Estimates, from a fitted model

compound | ML-estimated optical dielectric constant
CoKF4, 2.3
YbPd3O4, 10
MnErSbO, 9
Bi2V4O13, 5.6
CaSe0.8Te0.2, 5.2
Cd0.96Ni0.04Se (P63mc), 6.3
As2N, 9
Pb0.97Ba0.03S, 17
Cs0.9Rb0.1Cl, 2.6
Bi0.4Y0.6SbO4, 4.4
RbNaMnS2, 3.9
IrFeO3, 9
Zn0.25Sr0.75O, 3.7
Eu2S3, 7.9
Hf0.76Y0.24O1.9 (Fm-3m, cubic), 4.3
Cr2Cs3F9, 2.1
Ho2Mn1.9Fe0.1O7 (Fd-3m, cubic), 6.0
BiSbOS2, 14
Mn0.76Ni0.24Se, 10
Rb3HCl4, 2.4
tellurium disulfide, 9
Y2Te3, 9
Sr2CuCl1.6I0.4O2, 4.3
Ti3Co2O8, 5.1